Values estimated by a neural network for materials that may not exist:

compound, space group, functional, result
Y2Hf3TiMn4GaPd, Amm2, ML-DFT-r2SCAN, largest intraband plasma frequency 2.6 eV
Cu2SnO4, "I-42m, No. 121", ML-r²SCAN+U, average volume per atom 12 A^3/atom
Sc6SiSb2, "P-62m, No. 189", ML-DFT-r2SCAN, density of states at the Fermi energy 0.70 per eV per atom
Sr2LaPrO6, C2/m, ML-DFT-r2SCAN, C13 76 GPa
Mg3ZnO4, P-4, ML-r²SCAN+rVV10 and r²SCAN, polaron binding energy for holes 352 meV
orthorhombic AgCu2PS4 (010) covered by cubic BaS (100), -, ML-r²SCAN+rVV10 with HSE06 band edges, Ec(BaS) - Ec(AgCu2PS4) 0.6 eV
Hf2V, "P-3m1, No. 164", ML-r²SCAN+rVV10, total DOS at the Fermi energy 0.8 per eV per atom
MnNiPd7Pt7N4, I4/mmm, ML-DFT-r2SCAN, μ_0M_s 0.20 T